ML estimates for possibly hypothetical materials (not first-principles results)

Within ML-r2SCAN, KAg6Zn5 in Cmmm is found to have an rms electron group velocity at E$_F$ of 10 ×10⁵ m/s.

Within ML-r2SCAN, InCu$_3$Si$_2$Ni$_2$ in P2/m, no. 10 is found to have an rms electron group velocity at E$_F$ of 7.1 ×10⁵ m/s.

Within ML-r2SCAN, NbNi2Ru in R3m is found to have an rms electron group velocity at E$_F$ of 2.8 ×10⁵ m/s.

Sn$_4$Pd$_3$Ga$_{16}$ in P4/mmm, no. 123 was studied in ML-r2SCAN, where its rms electron group velocity at E$_F$ equals 7.6 ×10⁵ m/s.